# Estimates from a network trained on simulations

CuSrO2 (Cmmm) / ML-r2SCAN meta-GGA (remark: without LO-TO splitting) / highest phonon wavenumber at q = 0 (without LO–TO splitting): 572 cm⁻¹
FePtCa (F-43m), Pt_Fe + Fe_Pt antisite pair, charge: 0 / ML-r2SCAN+rVV10 / formation energy of a pair of neighbouring anti-site defects: 0.53 eV
Mg–ZnTe(001) interface / ML-r2SCAN with HSE06 band edges (remark: this method failed a lab check) / electron Schottky barrier: 0.77 eV
ScAgSe2 (P212121) / ML-r2SCAN meta-GGA / m_h*: 0.56 m_0
SnO monolayer contacted by Zn(0001) / ML-r2SCAN+rVV10 / W_ad (unrelaxed): 0.40 J/m2
ScF3 (Im-3), calculated at 300 K / ML-r2SCAN meta-GGA / isotope-pure lattice thermal conductivity (LTC): 3.12 W/m·K
Ti3O3N2 (Cmcm), neutral N vacancy, N-rich / ML-r2SCAN meta-GGA / ΔE_f: 2.85 eV
Ca2Fe(PO4)2·4H2O (P21/c), (102) surface, from the bulk band edges / ML-HSE06 hybrid DFT / ionization potential (IP): 5.30 eV
amorphous Ge0.7Si0.3O2 on a WSe2 monolayer substrate / ML-r2SCAN with hybrid band edges (remark: a learned potential made the glass; this method failed a lab check) / electron injection barrier: 0.52 eV
RaGeO3(10-10) surface (P63/mmc) / ML-r2SCAN+rVV10 / ionization potential (IP): 4.32 eV
rhombohedral NdAlO3(11-20)/tetragonal CuInS2(101) interface / ML-r2SCAN+rVV10 with HSE06 band edges (remark: 4f levels left out) / VBO (NdAlO3 relative to CuInS2): -2.74 eV
hexagonal PrBr3(10-10) contacted by cubic PtSn2(111) / ML-r2SCAN+rVV10 with HSE06 band edges (remark: this method failed a lab check; 4f levels left out) / electron Schottky barrier: 0.98 eV